Estimates for ideal, clean interfaces

According to ML-estimated r²SCAN+rVV10, Pm-3m CuAu3 (100) with a P42/n Zr3Si (100) overlayer has a work of separation W_sep of 3.7 J/m². At the ML-estimated r²SCAN+rVV10 level, Fm-3m Li2O (111) with a P-3m1 Ta2C (01-11) overlayer (remark: this method failed a lab check: work of separation) shows a work of separation W_sep of 1.3 J/m². According to ML-estimated r²SCAN+rVV10, Fm-3m CsH (100) with a Fm-3m La (111) overlayer (remark: this method failed a lab check: work of separation) has a work of separation W_sep of 0.6 J/m². According to ML-estimated r²SCAN+rVV10, Fd-3m Si (110) with a Cmcm SrSn (001) overlayer (remark: this method failed a lab check: work of separation) has a work of separation W_sep of 1.5 J/m².